Machine-learning estimates, not calculations

We ran ML-predicted r2SCAN+rVV10 on the Ni₃S₂ (101̄1) [R32]/ZrAl₃ (001) [I4/mmm] interface and found that its W_sep is 2.51 J m⁻².
When C2/m Ti8Se3(20-1) on F-43m AlAs(110) is calculated with ML-predicted r2SCAN+rVV10 (remark: this method failed a lab check: work of separation), the W_sep is 2.66 J m⁻².
We ran ML-predicted r2SCAN+rVV10 on the LaOS (110) [Cmce]/La₂O₂S (0001) [P3̄m1] interface and found that its W_sep is 0.78 J m⁻².
When the Ti₃Al (101̄0) [P6₃/mmc]/CuGaTe₂ (110) [I4̄2d] interface is calculated with ML-predicted r2SCAN+rVV10 (remark: this method failed a lab check: work of separation), the W_sep is 2.42 J m⁻².
When Na(110) on Zr-ended SrZrO3(010) (orthorhombic perovskite structure) is calculated with ML-predicted r2SCAN+rVV10 (remark: this method failed a lab check: a work of adhesion's change between two substrates), the W_sep is 0.73 J m⁻².
We ran ML-predicted r2SCAN+rVV10 on Ni (001) deposited on BaWO₄ (001) (remark: this method failed a lab check: a work of adhesion's change between two substrates) and found that its W_sep is 1 J m⁻².
We ran ML-predicted r2SCAN+rVV10 on the ZrSe₃ (001) [P2₁/m]/GaSe (0001) [P6₃/mmc] interface and found that its W_sep is 0.25 J m⁻².
We ran ML-predicted r2SCAN+rVV10 on the LiC (101) [Immm]/HfSe₃ (001) [P2₁/m] interface and found that its W_sep is 0.37 J m⁻².
We ran ML-predicted r2SCAN+rVV10 on P63/m Nb3Se4(10-10) on P63/mmc AuSn(10-11) and found that its W_sep is 1.25 J m⁻².
We ran ML-predicted r2SCAN+rVV10 on the ScGe₂ (001) [Cmcm]/Ta₂C (101̄0) [P3̄m1] interface and found that its W_sep is 3.99 J m⁻².
We ran ML-predicted r2SCAN+rVV10 on the BaO₂ (001) [I4/mmm]/Cu₂ZnGeTe₄ (001) [I4̄] interface and found that its W_sep is 0.67 J m⁻².
When the CoSi₂ (111) [Fm3̄m]/Sb₂Te (0001) [P3̄m1] interface is calculated with ML-predicted r2SCAN+rVV10, the W_sep is 0.81 J m⁻².